Properties predicted by machine learning for possibly hypothetical materials (not first-principles results).

We ran ML-r2SCAN+rVV10 on Tl₃Se₄ in bilayer form (remark: this method failed a lab check) and found that its W_sep is 0.38 J m⁻².
We ran ML-HSE06+SOC on the Ge₀.₅Si₀.₅–Si₀.₃₇₅Ge₀.₅Sn₀.₁₂₅ heterointerface (substrate: Ge(110)) (remark: this method failed a lab check) and found that its valence band discontinuity ΔEv (positive if higher in Si₀.₅Ge₀.₅) is -0.2 eV.